Estimated by a model fitted to DFT

wurtzite BeO (P63mc), C_O-F_O pair by ML-predicted HSE06 (remark: shallow levels aren't counted) => transition level above valence band (+4/+3) 0.85 eV
α-Al2O3, S_O-Cu_i complex by ML-estimated HSE06 (remark: shallow levels aren't counted) => transition level above valence band (+5/+4) 0.3 eV
3C-SiC, -2 state of vacancy-mediated S_C (V_C partner) by ML-r2SCAN => migration energy 4.11 eV
wurtzite GaN (P63mc), complex of Si on the Ga site and a Fe_i interstitial by surrogate HSE06 => binding energy (positive if they attract) (Si_Ga(+1) + Fe_i(0) → Si_Ga–Fe_i(+1)) 0.06 eV